Output of a DFT surrogate for known or invented materials.

According to ML-r2SCAN+rVV10 with HSE06 band edges, P63/mmc MoS2(0001) on F-43m AgH(110) has a VBO (MoS2 relative to AgH) of -0.4 eV.

According to ML-r2SCAN+rVV10 with HSE06 band edges, PbS(110) grown on La2Hf2O7(110) has a VBO (PbS relative to La2Hf2O7) of 2.6 eV.

At the ML-r2SCAN+rVV10 with HSE06 band edges level, BaF2(111) grown on CdAs2(100) shows a VBO (BaF2 relative to CdAs2) of -5.1 eV.

At the ML-r2SCAN+rVV10 with HSE06 band edges level, Ge2Sb2Te5(0001) grown on cubic LaAlO3(110) shows a VBO (Ge2Sb2Te5 relative to LaAlO3) of 2.7 eV.

At the ML-r2SCAN+rVV10 with HSE06 band edges level, AuBr(001) grown on Bi2MoO6(110) shows a VBO (AuBr relative to Bi2MoO6) of 1.0 eV.

According to ML-r2SCAN+rVV10 with HSE06 band edges, Fm-3m PbSe(110) on R-3c Al2O3(11-23), fit 3 has a VBO (PbSe relative to Al2O3) of 3.1 eV.

At the ML-r2SCAN+rVV10 with HSE06 band edges level, I41/amd ZrSiO4(110) on F-43m BeTe(110) shows a VBO (ZrSiO4 relative to BeTe) of -4.5 eV.

At the ML-r2SCAN+rVV10 with HSE06 band edges level, BiPO4(10-10) grown on CeO2(110) shows a VBO (BiPO4 relative to CeO2) of -0.7 eV.